Surrogate-model predictions

formula & symmetry & system & theory & remark & result \\
\hline
cubic boron nitride & F$\bar{4}$3m, cubic & Cl-Zr pair (Cl$_\text{N}$–Zr$_\text{B}$) & ML-estimated DFT-HSE06 & shallow levels aren't counted & (3+/2+) charge transition level below the CBM 3.14 eV \\
HfO2 & Pca21 & F on O's site next to interstitial vanadium (V, which isn't a vacancy) & surrogate DFT-HSE06 & shallow levels aren't counted & (3-/4-) charge transition level below the CBM 0.23 eV \\